# Predictions of a model fitted to DFT for materials that may not exist (not first-principles results)

- BeYSi2(201) slab in P42/nmc: ML-DFT-r2SCAN work function 3.96 eV